Surrogate-model predictions for real and hypothetical materials (not simulated directly).

ML-DFT-r2SCAN gives Mo<sub>2</sub>Hf<sub>20</sub>C<sub>3</sub>N<sub>15</sub> (space group P2) a mean linear thermal expansion at 300 K of 5.9 ppm/K.